README: all listed values are machine-learned estimates of what the stated method would give and should not be cited as calculations or measurements. Some random noise has been added.

Based on ML-HSE06, the binding energy (positive if they attract) (between neutral defects) for the niobium–beryllium complex (Nb_Ge–Be_Si) in zincblende SiGe (ordered alloy structure) is estimated at 1.7 eV.
The ML-HSE06 binding energy (positive if they attract) (between neutral defects) for a tungsten–rhenium defect pair (W_{i}–Re_{Ge}) in Ge (germanium) is 2.3 eV.
When a Ni–Pd defect pair (Ni_Ge–Pd_i) in zinc-blende Si0.5Ge0.5 (F-43m, chemically ordered alloy) is treated with ML-HSE06, the binding energy for neutral pair from neutral constituents (isolated defects minus complex) is 1.6 eV.
Next is substitutional O complexed with substitutional Si in diamond-cubic germanium (#227), where ML-HSE06 puts the association energy (isolated defects minus complex) for neutral pair from neutral constituents at 0.9 eV.
In ML-HSE06, the pairing energy (> 0 is attractive) for neutral defects associated with the Ti$_{Si}$-Pd$_{Si}$ associate in diamond cubic silicon is 1.5 eV.
For the binding energy Eb (neutral pair from neutral constituents, > 0 is attractive) of Sr_Si-Pd_Ge in zinc-blende SiGe (No. 216, ordered alloy structure), ML-HSE06 yields 2.34 eV.
Next is Cu on Ge's site next to interstitial Al in diamond-cubic Ge (Fd-3m), where ML-HSE06 puts the E_bind (neutral defects, energy cost of separating the pair) at 2.4 eV.
According to ML-HSE06, the cumulative binding energy for a complex of one vacancy and one Mg and one Ga on adjoining lattice sites in silicon (remark: all defects neutral) equals about 3.4 eV.
Our ML-HSE06 estimate of the binding energy Eb (energy cost of separating the pair) for neutral pair from neutral constituents for the P-Mo pair (P_Si–Mo_i) in silicon-I is about 0.7 eV.
The table lists the ML-HSE06 interstitial trapping energy for diamond-cubic germanium containing an extra B atom between lattice sites attached to a vacancy with two P on neighbouring lattice sites (remark: all defects neutral) as 4.46 eV.
For a vacancy decorated with four Se on adjacent substitutional sites in diamond-cubic Ge (Fd-3m) after capturing interstitial H, ML-HSE06 gives the incremental binding energy (separate cluster and interstitial minus the combined complex, all neutral) as 1.0 eV.
Our ML-HSE06 estimate of the binding energy E_b (positive if bound) for neutral defects for the sulfur-gold pair (S_i–Au_i) in Ge is about 1.02 eV.
Within the ML-HSE06 approximation, the binding energy Eb for neutral defects (> 0 is attractive) for a substitutional sulfur atom next to a substitutional tin atom in diamond-cubic Ge takes the value about 0.41 eV.
The predicted binding energy (positive if they attract) (between neutral defects) for the Li(Si)–S(Si) complex in Si, using ML-HSE06, is 2.6 eV.
According to ML-HSE06, the pair binding energy (neutral defects, positive = bound) for the (La_Si–S_Si) defect complex in zinc-blende SiGe (an ordered alloy) equals 1.58 eV.
Within the ML-HSE06 approximation, the pairing energy (neutral defects, positive means attraction) for a defect pair of vanadium in an interstitial position and germanium-site ruthenium in zinc-blende Si$_{0.5}$Ge$_{0.5}$ (F-43m, cubic, ordered arrangement of the alloy atoms) takes the value 1.9 eV.
In this work, the complex binding energy for neutral defects (energy cost of separating the pair) for the complex formed by an interstitial Ru atom and an interstitial vanadium atom in Ge (germanium) at the ML-HSE06 level is 1.5 eV.
